Estimates, from a fitted model

# ML-estimated thermal conductivity κ [W/(cm K)]; ML-estimated mean atomic volume [Å³]; ML-estimated formation enthalpy [eV/atom]
BaGa4O7 0.0352, 13.86, -2.5
BaMg2As2 0.0495, 26.9, -1.1
Fe1.85Mg0.15SiO4 0.0295, 10.80, -2.3
MgSiN<sub>2</sub>In<sub>0.006</sub>Fe<sub>0.014</sub>O<sub>0.03</sub> (Pna2<sub>1</sub>, orthorhombic) 0.183, 10.67, -1.4
Pb<sub>0.93</sub>Sr<sub>0.07</sub>S 0.0128, 26.4, -0.61
SiTe<sub>2</sub>O<sub>6</sub> 0.0319, 13.86, -1.8
CuTi0.92Si1.08S4 0.0117, 18.35, -1.0
As<sub>4</sub>MgS<sub>7</sub> 0.0149, 22.6, -0.40
Cs<sub>6</sub>GaP<sub>3</sub> 0.0053, 37.9, -0.54
Ca<sub>1.008</sub>Mg<sub>0.984</sub>Fe<sub>0.005</sub>Mn<sub>0.0027</sub>Zn<sub>0.0003</sub>C<sub>2</sub>O<sub>6</sub> 0.057, 10.60, -2.4
BeH<sub>2</sub>Se<sub>2</sub> 0.051, 17.99, -0.41
P<sub>2</sub>S<sub>5</sub> 0.0358, 25.2, -0.24
Zr<sub>0.2</sub>Te<sub>0.8</sub>NiSn 0.065, 20.6, -0.42
CeFeSb 0.0265, 23.2, -0.73
Ba<sub>3</sub>CuP<sub>4</sub> (I-42m, tetragonal) 0.0167, 26.7, -1.0
Sr<sub>4</sub>La<sub>3</sub>GdO<sub>10</sub> 0.0114, 16.87, -3.4
Si<sub>0.99</sub>P<sub>0.01</sub> 0.60, 20.2, -0.06
LiBrO<sub>3</sub> (P6<sub>3</sub>, hexagonal) 0.0147, 13.30, -0.74
YNi<sub>2</sub>I<sub>7</sub> 0.0087, 34.2, -0.75
ScRhSb 0.089, 18.68, -1.0
BaTl<sub>2</sub>O<sub>4</sub> 0.0180, 15.74, -1.5
ordered Li<sub>0.5</sub>K<sub>0.5</sub>I 0.0094, 35.8, -1.6
NaNb<sub>4</sub>Tl<sub>3</sub>V<sub>2</sub>O<sub>17</sub> 0.0116, 15.09, -2.4
Al<sub>0.8</sub>Ga<sub>0.2</sub>N 0.273, 10.63, -1.5